Machine-learning estimates for real and hypothetical materials (not first-principles results):

## Ba(ClO3)2 (Fdd2), (011)-oriented surface, from the bulk band edges
ML-HSE06 hybrid DFT results
VBM depth below vacuum: 8.46 eV

## Na2LiNb3O9 (R3m)
ML-r2SCAN meta-GGA results
remark: without LO-TO splitting
ω_max(Γ): 914 cm-1

## Nb3Ru2Ir (Cmmm), neutral Ru vacancy, Ru-rich
ML-r2SCAN meta-GGA results
E_f: 1.63 eV

## Tm2GeTe4 (P2)
ML-r2SCAN+rVV10 results
remark: 4f levels left out
estimated band-gap energy: 0.92 eV